Estimates for ideal, clean interfaces

| Crystal | Method | Remark | Result |
|---|---|---|---|
| trigonal CaO2H2 (0001)/hexagonal WS2 (0001) | ML-r2SCAN+rVV10 | - | work of separation (WoS) 0.3 J m-2 |
| fluorite-type PrH2 (110)/chalcopyrite CaGeN2 (001) | ML-r2SCAN+rVV10 | this method failed a lab check: work of separation | work of separation (WoS) 2.1 J m-2 |
| R-3m PtTe(0001) on Pm-3m YPd3(100) | ML-r2SCAN+rVV10 | - | work of separation (WoS) 1.9 J m-2 |
| CoAl (110) on an AlF3 (10−10) substrate | ML-r2SCAN+rVV10 | this method failed a lab check: a work of adhesion's change between two substrates | interfacial cleavage energy 0.3 J m-2 |